Machine-learning estimates for known or invented materials

When monolayer MoSSe (Se side down) on As(0001) is calculated with ML-r²SCAN+rVV10, the unrelaxed interfacial cleavage energy is 0.26 J/m^2.
We ran ML-r²SCAN+rVV10 on single-layer ZrSe$_2$ contacted by CuZn(110) and found that its unrelaxed interfacial cleavage energy is 0.69 J/m^2.
We ran ML-r²SCAN+rVV10 on monolayer HfSe2 on Bi(01-12) and found that its unrelaxed interfacial cleavage energy is 0.34 J/m^2.
When single-layer PdSe$_2$ contacted by HfSiS is calculated with ML-r²SCAN+rVV10, the unrelaxed interfacial cleavage energy is 0.27 J/m^2.
When monolayer WS2 on Fe(110) is calculated with ML-r²SCAN+rVV10, the unrelaxed interfacial cleavage energy is 1.38 J/m^2.
When single-layer WS$_2$ contacted by Cu(100) is calculated with ML-r²SCAN+rVV10, the unrelaxed interfacial cleavage energy is 0.95 J/m^2.
When monolayer GeSe on CuZn(110) is calculated with ML-r²SCAN+rVV10, the unrelaxed interfacial cleavage energy is 1.12 J/m^2.
We ran ML-r²SCAN+rVV10 on single-layer antimonene contacted by Ru(10$\bar{1}$0) and found that its unrelaxed interfacial cleavage energy is 3.65 J/m^2.
When single-layer TiS$_3$ contacted by Zn(10$\bar{1}$0) is calculated with ML-r²SCAN+rVV10, the unrelaxed interfacial cleavage energy is 0.45 J/m^2.
When single-layer phosphorene contacted by Ru(10$\bar{1}$0) is calculated with ML-r²SCAN+rVV10, the unrelaxed interfacial cleavage energy is 5.21 J/m^2.
When single-layer WSi$_2$N$_4$ contacted by NiAl(110) is calculated with ML-r²SCAN+rVV10, the unrelaxed interfacial cleavage energy is 0.34 J/m^2.
When monolayer BiOBr on Au(110) is calculated with ML-r²SCAN+rVV10, the unrelaxed interfacial cleavage energy is 0.45 J/m^2.
When single-layer MoSi$_2$N$_4$ contacted by V(100) is calculated with ML-r²SCAN+rVV10, the unrelaxed interfacial cleavage energy is 1.22 J/m^2.
We ran ML-r²SCAN+rVV10 on single-layer Sb$_2$Te$_3$ contacted by Co(0001) and found that its unrelaxed interfacial cleavage energy is 1.46 J/m^2.
When single-layer phosphorene contacted by Pt$_3$Sn(111) is calculated with ML-r²SCAN+rVV10, the unrelaxed interfacial cleavage energy is 2.09 J/m^2.
When single-layer ZrS$_2$ contacted by Nb(110) is calculated with ML-r²SCAN+rVV10, the unrelaxed interfacial cleavage energy is 2.94 J/m^2.
We ran ML-r²SCAN+rVV10 on monolayer GeSe on TiTe2 and found that its unrelaxed interfacial cleavage energy is 0.33 J/m^2.
When single-layer PtSe$_2$ contacted by Ti(0001) is calculated with ML-r²SCAN+rVV10, the unrelaxed interfacial cleavage energy is 3.93 J/m^2.
We ran ML-r²SCAN+rVV10 on single-layer InSe contacted by PtTe and found that its unrelaxed interfacial cleavage energy is 0.31 J/m^2.
When single-layer α-In$_2$Se$_3$ (tetrahedral In down) contacted by Au(110) is calculated with ML-r²SCAN+rVV10, the unrelaxed interfacial cleavage energy is 0.63 J/m^2.
We ran ML-r²SCAN+rVV10 on monolayer PbI2 on VSe2 and found that its unrelaxed interfacial cleavage energy is 0.20 J/m^2.
When single-layer ZrS$_2$ contacted by Cr(110) is calculated with ML-r²SCAN+rVV10, the unrelaxed interfacial cleavage energy is 2.90 J/m^2.
When single-layer arsenene contacted by NiAl(110) is calculated with ML-r²SCAN+rVV10, the unrelaxed interfacial cleavage energy is 1.11 J/m^2.
We ran ML-r²SCAN+rVV10 on single-layer SnS contacted by Cu(110) and found that its unrelaxed interfacial cleavage energy is 1.42 J/m^2.